Rough figures, taken from calculations and perturbed at random.

The approximate HSE06+SOC number for the VBO (InAs0.9375P0.0625 relative to InAs0.625P0.375) of the InAs1−xPx (x = 0.0625)/InAs1−xPx (x = 0.375) heterojunction, strained to InAs (001) is about 0.10 eV.
The approximate r2SCAN+rVV10 with HSE06 band edges value of the VBO (MoSi2N4 relative to AlOCl) for the 2D heterostructure AlOCl/MoSi2N4 (remark: this method failed a lab check: barrier for holes) is 2.80 eV.
This section concerns the InxGa1−xP (x = 0.8125)/InxAl1−xAs (x = 0.5625) heterojunction, strained to InP (001), whose CBO (In0.5625Al0.4375As relative to In0.8125Ga0.1875P) in approximate HSE06+SOC is about 0.1 eV.
Going by approximate r2SCAN with hybrid band edges, the valence band offset (VBO, hole barrier) for a-Nb2Zr2O9/4H-SiC (remark: a learned potential made the glass) should be about 2.37 eV.
Approximate hybrid DFT (HSE06) pairing energy (positive if bound) for EF at the VBM for Sc_{Al}-Be_{Al} in wurtzite AlN (P6_3mc): 0.46 eV.
For F_{i}-Be_{Ga} in hexagonal GaN (remark: Be_Ga–F_i can rearrange into a lower defect), the Ec − ε(−1/−2) expected from approximate hybrid DFT (HSE06) is 1.12 eV.
Next is La on Zr's site next to Si on Hf's site in HfZrO4 (Pc, an ordered alloy) (remark: the host may rearrange around La_Zr–Si_Hf(+1)), where approximate DFT (r2SCAN) puts the pairing energy (positive if bound) for La_{Zr}^{×} + Si_{Hf}^{•} → (La_{Zr}-Si_{Hf})^{•} at about 0.95 eV.
